Machine-learning estimates, not calculations

ML-estimated HSE06 run on ferroelectric orthorhombic HfO2, W on Hf's site next to interstitial Li finished: binding energy of the complex formed via W_Hf(+2) + Li_i(+1) → W_Hf–Li_i(+3) = 0.04 eV
ML-predicted r2SCAN run on Ni, P_Ni bound to a nearest-neighbour Ni vacancy, fcc finished: migration energy = 1.18 eV
ML-estimated HSE06 run on rutile SnO2, C on O's site next to Ga on Sn's site (remark: shallow levels aren't counted) finished: +5/+3 level relative to the VBM = 1.56 eV
ML-r2SCAN run on germanium, Pd_Ge–V_Ge complex with charge 0 finished: hopping barrier for long-range diffusion = 0.85 eV
ML-HSE06 run on A-La2O3, Ga at a site normally held by O directly beside the Ba_La substitutional defect (remark: shallow levels aren't counted) finished: transition level below conduction band (-3/-4) = 0.38 eV
ML-r2SCAN run on InGaAs2 (P-4m2), interstitial B [+3], ordered zinc-blende finished: hopping barrier for long-range diffusion = 1.15 eV
ML-predicted HSE06 run on Hf0.5Zr0.5O2 in hafnia's polar orthorhombic form, with Hf and Zr in alternate (001) planes, Al on Zr's site next to Sb on Hf's site finished: binding energy (positive if they attract) (Fermi level at the host's own trapped hole's level) = 0.1 eV
ML-estimated HSE06 run on MgO, Cl_O–V_O complex, q = +3, rock-salt finished: migration barrier = 2.14 eV
estimated HSE06 run on wurtzite GaN (P63mc), complex of a Se_N substitution and interstitial oxygen finished: reaction energy gain for Se_N(+1) + O_i(0) → Se_N–O_i(+1) = -0.08 eV
ML-estimated HSE06 run on ZrO2, Ni in interstitial configuration carrying total charge 0, tetragonal finished: migration barrier = 1.32 eV
ML-estimated HSE06 run on HfSiO4 (I41/amd), complex of Ta substituting for Si and Ti replacing a Hf atom finished: binding energy (positive if they attract) (Ta_Si(-1) + Ti_Hf(-1) → Ta_Si–Ti_Hf(-2)) = 0.53 eV
ML-HSE06 run on silicon, 1NN complex of the Li_i defect with substitutional P on the Si site finished: fixed-charge binding energy for P_Si(+1) + Li_i(+1) + 2 e⁻ → P_Si–Li_i(0) = -0.01 eV
surrogate HSE06 run on 3C-SiC, Al substituting for C next to a B atom occupying a Si site (remark: shallow levels aren't counted) finished: energy of the +1/0 transition below the conduction band bottom = 1.34 eV
ML-predicted HSE06 run on β-Si3N4, first-neighbour pair formed by K on the Si sublattice and the Li interstitial (remark: shallow levels aren't counted) finished: thermodynamic +2/+1 level above the valence band = 0.23 eV
estimated HSE06 hybrid DFT run on wurtzite BeO, complex of a vanadium interstitial and a cobalt interstitial finished: binding energy (positive if they attract) (Co_i(-1) + vanadium_i(0) → Co_i–vanadium_i(-1)) = 2 eV
ML-HSE06 run on zinc-blende BAs, Mn atom at an interstitial site, q = +1 finished: migration barrier = 1.34 eV